Neural-network predictions for possibly hypothetical materials (not calculations)

When triclinic CsRbGeO2S (space group P-1) is calculated with ML-r²SCAN0 (remark: without LO-TO splitting), the highest-frequency Γ mode without LO–TO splitting is 833 cm⁻¹.
We ran ML-r²SCAN+U on hexagonal Y3NiAlO7 (space group P6_3) (remark: without LO-TO splitting) and found that its highest-frequency Γ mode without LO–TO splitting is 809 cm⁻¹.
We ran ML-r2SCAN meta-GGA on Fe3RuAl4 (space group I4/mmm) (remark: without LO-TO splitting) and found that its highest-frequency Γ mode without LO–TO splitting is 378 cm⁻¹.
When monoclinic Y3Si8P14 (space group P2_1/c) is calculated with ML-r2SCAN meta-GGA (remark: without LO-TO splitting), the highest-frequency Γ mode without LO–TO splitting is 541 cm⁻¹.
When YInO3 (space group Pnma) is calculated with ML-r²SCAN+rVV10 (remark: without LO-TO splitting), the highest-frequency Γ mode without LO–TO splitting is 639 cm⁻¹.
We ran ML-r²SCAN+U on orthorhombic AlMnO3 (space group Pnma) (remark: without LO-TO splitting) and found that its highest-frequency Γ mode without LO–TO splitting is 755 cm⁻¹.
When tetragonal Sc5Ni2Ge (space group I4/mcm) is calculated with ML-r2SCAN meta-GGA (remark: without LO-TO splitting), the highest-frequency Γ mode without LO–TO splitting is 265 cm⁻¹.
We ran ML-r²SCAN+rVV10 on rhombohedral LuAl6Cl18 (space group R-3) (remark: without LO-TO splitting) and found that its highest-frequency Γ mode without LO–TO splitting is 526 cm⁻¹.
When orthorhombic Sr2LaAlSe5 (space group Cmc2_1) is calculated with ML-r2SCAN meta-GGA (remark: without LO-TO splitting), the highest-frequency Γ mode without LO–TO splitting is 406 cm⁻¹.
We ran ML-r²SCAN+U on monoclinic Ga4Ti2O9 (space group Cc) (remark: without LO-TO splitting) and found that its highest-frequency Γ mode without LO–TO splitting is 763 cm⁻¹.
We ran ML-r²SCAN+U on orthorhombic MnV2Co3Te3O14 (space group Pnma) (remark: without LO-TO splitting) and found that its highest-frequency Γ mode without LO–TO splitting is 897 cm⁻¹.
When NaCdI2Br3 (space group Cc) is calculated with ML-r²SCAN+rVV10 (remark: without LO-TO splitting), the highest-frequency Γ mode without LO–TO splitting is 205 cm⁻¹.